Within ML-r2SCAN with HSE06's shift, glassy Ta25.7Nb2.9O71.4 (remark: a learned potential made the glass; this method failed a lab check) is found to have a predicted Tauc gap of 4.53 eV.